# Learned estimates of DFT results for known or invented materials (not simulated directly)

Calculations on Ba2CaP2 in Cmc21 with ML-r²SCAN+rVV10 and r²SCAN yield a thin-film piezo coefficient e31f (max.) of 0.328 C/m2.

With ML-r²SCAN+U and HSE06, we obtain for zinc vanadium oxide (Zn₄V₄O₁₁) in Pm, no. 6 a thin-film piezo coefficient e31f (max.) of 0.92 C/m2.

Calculations on Au2HgGeSe2S2 in C2 with ML-r²SCAN+rVV10 and r²SCAN yield a thin-film piezo coefficient e31f (max.) of 0.41 C/m2.

With ML-r²SCAN+rVV10 and r²SCAN, we obtain for barium tin sulfide (BaSnS₂) in Pmc2₁, no. 26 a thin-film piezo coefficient e31f (max.) of 0.360 C/m2.